| Formula | Space group | Functional | Plasma energy [eV] |
|---|---|---|---|
| La8NiZn2 intermetallic | C2/m, no. 12 | ML-r2SCAN | 2.29 |
| Pd5ZnSc5ZrMg2 | P-6m2, no. 187 | ML-r2SCAN | 2.79 |